Machine-learning estimates for real and hypothetical materials (not simulated directly).

ML-r2SCAN gives Sr3MoN4 (space group Pbca, No. 61) a hole eff. mass of 8.8 m_e.

ML-r²SCAN with HSE06 band edges gives a substitutional O impurity at the P site (O_P) in ordered In0.5Ga0.5P (space group I-42d, No. 122) (growth conditions most conducive to defect formation) (remark: further charges may be stable) a formation energy (E_F = E_g/2) of 1.83 eV.

ML-r2SCAN gives a (001) slab of Mg2Co12Ni12Bi (space group I4/mmm, No. 139) a work function Φ of 4.04 eV.

ML-r2SCAN predicts that a (11-20) slab of La3Pd2In3 (space group P-62m, No. 189) has a surface energy γ of 0.94 J/m^2.

ML-HSE06+SOC gives Cd0.1875Mg0.8125S0.6875Te0.3125/Al0.6875Ga0.3125As on InP(001) (remark: this method failed a lab check) a conduction band lineup (Al0.6875Ga0.3125As measured from Cd0.1875Mg0.8125S0.6875Te0.3125) of 0.00 eV.

ML-r2SCAN gives EuSeO4 (space group Cmcm, No. 63) a predicted bandgap energy of 0.00 eV.

ML-r²SCANh gives K2W3O10 (space group C2/c, No. 15) a total (electronic + ionic) dielectric constant of 12.1.

ML-r2SCAN gives La12NiIrRu3Pt3 (space group I4/mmm) a predicted bandgap energy of 0.00 eV.

ML-r²SCAN+rVV10 predicts that MnCaS3 (space group Pnma, No. 62) (T = 300 K) has an isotopically pure κ_ph of 3.06 W/(m·K).

ML-HSE06 gives Sc on Cd's site in CdS (space group F-43m) (remark: further charges may be stable) a (0/+) thermodynamic transition level above the valence band edge of 2.11 eV.

ML-HSE06 predicts that PbGaSbO4 (space group P42/m, No. 84) has a high-frequency dielectric constant ε_∞ of 4.61.

ML-HSE06+SOC predicts that the junction between Mg0.6875Hg0.3125Te and Mg0.875Cd0.125Te on a (001) CdTe substrate (remark: this method failed a lab check) has a valence band lineup (Hg0.3125Mg0.6875Te measured from Cd0.125Mg0.875Te) of 0.32 eV.

ML-r²SCAN+rVV10 gives Fm-3m HfC(100) on Fm-3m VH2(111) (remark: this method failed a lab check) a work of separation W_sep of 1.93 J/m^2.

ML-r2SCAN gives CaTa6O16 (space group Amm2) a r2SCAN high-frequency relative permittivity of 5.10.

ML-r²SCAN+rVV10 with HSE06 band edges predicts that the OsAl2 (001) (I4/mmm)/ZnF2 (110) (P42/mnm) heterojunction has a valence band lineup (OsAl2 measured from ZnF2) of 4.70 eV.

ML-r2SCAN predicts that BaSrY4O8 (space group Pmc21, No. 26) has an electron effective mass m* of 0.75 m_e.

ML-r2SCAN predicts that U8WO9 (space group R3m, No. 160) has a formation energy of -2.59 eV per atom.

ML-r2SCAN predicts that Al2GeSiAs2S12 (space group Cmm2, No. 35) has a r2SCAN high-frequency relative permittivity of 5.33.

ML-r2SCAN gives Co8GaB2 (space group C2/m) a plasma frequency of 3.56 eV.

ML-r2SCAN predicts that AgMgPO4 (space group Cm, No. 8) has a hole eff. mass of 3.4 m_e.

ML-r²SCAN+rVV10 with HSE06 band edges gives a substitutional Mg impurity at the In site (Mg_In) in InP (space group F-43m, No. 216) (remark: further charges may be stable) a (-/0) thermodynamic transition level above the valence band edge of 0.04 eV.

ML-r²SCAN+U predicts that MnGeO3 (space group P63cm, No. 185) has a bulk elastic modulus of 169 GPa.

ML-HSE06 predicts that PbYIn9Hf(BO3)12 (space group P3, No. 143) has a predicted bandgap energy of 3.96 eV.

ML-r²SCAN+U gives Fe2W2MoO12 (space group Imma, No. 74) a hole eff. mass of 7.4 m_e.

ML-HSE06 gives Si2BP3 (space group Pmmn) a predicted bandgap energy of 0.83 eV.

ML-r2SCAN gives Gd4GeO8 (space group Pnma, No. 62) a r2SCAN high-frequency relative permittivity of 3.92.

ML-HSE06+SOC predicts that the junction between GaAs and Ge0.375Si0.625 on a (001) Ge substrate (remark: this method failed a lab check) has a valence band lineup (GaAs measured from Si0.625Ge0.375) of -0.14 eV.

ML-r²SCAN+U+rVV10 and HSE06 predicts that Mg11V6O26 (space group P-1, No. 2) has a high-frequency dielectric constant ε_∞ of 3.38.

ML-r2SCAN gives the interface between Ru and ZnO (10-10) a specific interfacial energy of 2.71 J/m^2.

ML-PBEsol gives LaYAlGe (space group Amm2, No. 38) a rigidity modulus of 43.3 GPa.

ML-r²SCAN+rVV10 gives Zn(0001) on IrSi(011) (MnP structure) (remark: this method failed a lab check) a work of separation W_sep of 1.90 J/m^2.

ML-HSE06+SOC gives the junction between Zn0.75Mg0.25O and Ga0.25Al0.75N on a (0001) Al0.1875Ga0.8125N substrate (remark: this method failed a lab check) a conduction band lineup (Al0.75Ga0.25N measured from Mg0.25Zn0.75O) of 0.97 eV.